Calculated results with some random noise added

Calculations on B on Mg's site next to Sc on Mg's site in MgO in Fm-3m with approximate DFT-HSE06 yield a complex binding energy (energy released on pairing) for B(Mg)^× + Sc(Mg)^• ⇌ (B(Mg)-Sc(Mg))^• of 0.6 eV. With approximate DFT-r2SCAN, we obtain for migration of the Sc(Ge)–Va(Ge) pair in rutile GeO2 (q = -5) (remark: The guest and the vacancy have formal charges of one sign, so they may repel, and be kept together only by the definition) a migration barrier along [0 0 1] of 2.58 eV. Calculations on the N-La pair (N(O)–La(Hf)) in ordered Hf0.5Zr0.5O2 in Pc (an ordered alloy) with approximate DFT-HSE06 yield a trap level Et − Ev (0/2+) of 2.37 eV. With approximate DFT-HSE06, we obtain for the Ti-Ge pair (Ti(Al)–Ge(Al)) in wurtzite AlN in P63mc a complex binding energy (energy released on pairing) for neutral defects of 1.06 eV. Calculations on Mg on Ga's site next to Mg on Ga's site in wurtzite GaN in P63mc with approximate DFT-HSE06 yield a complex binding energy (energy released on pairing) for Mg(Ga)′ + Mg(Ga)′ ⇌ (Mg(Ga)-Mg(Ga))′′ of -1.09 eV. Calculations on In migration by the interstitial mechanism in Ge in Fd-3m (diamond-cubic, charge +1) with approximate DFT-HSE06 yield a 3D migration energy barrier Em of 0.94 eV. With approximate DFT-HSE06, we obtain for the B-Al pair (B(C)–Al(Si)) in 4H-SiC a complex binding energy (energy released on pairing) for Al(Si)^× + B(C)^• + 3 h⁺ ⇌ (Al(Si)-B(C))^•••• of 1.58 eV. With approximate DFT-HSE06, we obtain for the F-Al pair (F(O)–Al(Ga)) in β-Ga2O3 a complex binding energy (energy released on pairing) for Al(Ga)^× + F(O)^• ⇌ (Al(Ga)-F(O))^• of 0.11 eV. With approximate DFT-HSE06, we obtain for the P-N pair (P(In)–N(P)) in zinc-blende InP in F-43m a complex binding energy (energy released on pairing) for N(P)^× + P(In)^× ⇌ (N(P)-P(In))^× of 1.06 eV. Calculations on the P-La pair (P(Si)–La(Hf)) in HfSiO4 in I41/amd with approximate DFT-HSE06 yield a trap level Et − Ev (2-/0) of 5.63 eV. Calculations on P(i) migration in zinc-blende ZnS (q = -1) with approximate DFT-HSE06 yield a 3D migration energy barrier Em of 0.39 eV. Calculations on Ga on Al's site next to N on O's site in θ-Al2O3 in C2/m with approximate DFT-HSE06 yield a trap depth Ec − Et (+/3+) of 6.43 eV. Calculations on the Si-Nb pair (Si(Zr)–Nb(Zr)) in monoclinic ZrO2 with approximate DFT-HSE06 (remark: some electrons of Nb_Zr–Si_Zr(-2) may be the host's own) yield a trap depth Ec − Et (3-/2-) of 0.07 eV. Calculations on As(i) migration in bulk 2H-WS2 (q = +1, unpaired electrons: 2) with approximate DFT-HSE06 (remark: r2SCAN's barrier changed by -0.22 eV from the smaller supercell to the larger, so it may not be converged in the cell's size) yield a migration barrier within the (0 0 1) plane of 0.29 eV. With approximate DFT-HSE06, we obtain for the vacancy-Ga pair (Va(O)–Ga(Sn)) in tetragonal SnO a complex binding energy (energy released on pairing) for Ga(Sn)′ + Va(O)^•• ⇌ (Ga(Sn)-Va(O))^• of 0.39 eV. Calculations on Ca(i) migration in ordered zinc-blende In0.5Ga0.5As (q = +2) with approximate DFT-r2SCAN yield a migration barrier within the (0 0 1) plane of 1 eV. Calculations on migration of the N(O)–Va(O) pair in anatase TiO2 (q = +1) with approximate DFT-HSE06 (remark: The lowest form's or the saddle's largest moves, in the smaller cell and then in HSE06, add up to over 0.8 Å, so HSE06's value is less sure) yield a migration barrier along [0 1 0] of 1.81 eV. With approximate DFT-r2SCAN, we obtain for Ru(i) migration in zircon-type ZrSiO4 (q = +2) (remark: At the highest saddle the closed shell isn't the lowest electronic state; If the spin changes on the way, to 2 unpaired electrons, the barrier in r2SCAN could be as low as 1.82 eV; If the spin changes on the way, to 2 unpaired electrons, the barrier in HSE06 could be as low as 1.93 eV) a migration barrier along [0 0 1] of 1.55 eV. Calculations on the Ti-Sn pair (Ti(In)–Sn(In)) in cubic In2O3 with approximate DFT-HSE06 yield a complex binding energy (energy released on pairing) for Sn(In)^• + Ti(In)^• ⇌ (Sn(In)-Ti(In))^•• of 0.31 eV. Calculations on the Y-N pair (Y(La)–N(O)) in hexagonal La2O3 with approximate DFT-HSE06 (remark: the host may rearrange around N_O–Y_La(+5); N_O–Y_La(+5) may not be converged; the host may rearrange around N_O(+7); N_O(+7) may not be converged) yield a complex binding energy (energy released on pairing) for Fermi level at the host's own trapped hole's level of -0.11 eV. Calculations on the P-O pair (P(C)–O(C)) in C in Fd-3m with approximate DFT-HSE06 yield a trap level Et − Ev (0/+) of 1.9 eV. With approximate DFT-HSE06, we obtain for Ni(i) migration in orthorhombic Si2N2O (q = +1, unpaired electrons: 1) a migration barrier along [0 0 1] of 0.55 eV. Calculations on the vacancy-S pair (Va(Ga)–S(As)) in cubic GaAs with approximate DFT-HSE06 yield a trap level Et − Ev (2-/-) of 0.22 eV. With approximate DFT-r2SCAN, we obtain for Pt(i) migration in wurtzite BeO (q = 0) a migration barrier within the (0 0 1) plane of 1.78 eV. With approximate DFT-r2SCAN, we obtain for K(i) migration in rutile SnO2 (q = +1) a migration barrier along [0 0 1] of 0.42 eV. Calculations on the vacancy-Al pair (Va(In)–Al(Ga)) in InGaZnO4 in P2/m (an ordered alloy) with approximate DFT-HSE06 (remark: the host may rearrange around Al_Ga–v_In(0); Al_Ga–v_In(-2) can rearrange into a lower defect; Al_Ga–v_In can rearrange into a lower defect) yield a trap level Et − Ev (2-/0) of 1.78 eV. With approximate DFT-HSE06, we obtain for In on Zn's site next to a vacancy of Zn in wurtzite ZnO in P63mc a complex binding energy (energy released on pairing) for In(Zn)^• + Va(Zn)′ ⇌ (In(Zn)-Va(Zn))^× of 0.82 eV. Calculations on the Nb-Ba pair (Nb(Hf)–Ba(Hf)) in monoclinic HfO2 in P21/c with approximate DFT-HSE06 yield a trap level Et − Ev (2-/-) of 4.49 eV. With approximate DFT-r2SCAN, we obtain for B(i) migration in fcc Pt a 3D migration energy barrier Em of 1.44 eV. Calculations on the Te-Te pair (Te(P)–Te(P)) in zinc-blende GaP in F-43m with approximate DFT-HSE06 yield a complex binding energy (energy released on pairing) for p-type limit, EF = Ev of -0.48 eV. With approximate DFT-HSE06, we obtain for the Sb-Pt pair (Sb(Si)–Pt(Si)) in diamond cubic Si a trap level Et − Ev (-/0) of 1.13 eV. With approximate DFT-HSE06, we obtain for the vacancy-Y pair (Va(F)–Y(Ca)) in CaF2 in Fm-3m a complex binding energy (energy released on pairing) for neutral defects of 1.36 eV.